1. Sr2MgN2 (space group I4/mmm, #139), Ni atom occupying a Mg lattice site (Ni_Mg), at the chemical potential limit most favorable to the defect: ML-r2SCAN with HSE06 band edges (remark: further charges may be stable) formation energy for E_F in the middle of the band gap 0.85 eV
2. amorphous Si76Y12Sc12 oxynitride with 5% N: ML-HSE (remark: a learned potential made the glass) predicted gap with tail states 5.20 eV